# Output of a DFT surrogate for real and hypothetical materials (not simulated directly)

ML-r²SCAN+rVV10 predicts that amorphous Ge<sub>45</sub>Sb<sub>15</sub>Se<sub>40</sub> (remark: a learned potential made the glass) has a Young's modulus of 34.4 GPa.
ML-r²SCAN+rVV10 gives amorphous Ge<sub>53</sub>In<sub>9</sub>Te<sub>38</sub> (remark: a learned potential made the glass) a Young's modulus of 40.3 GPa.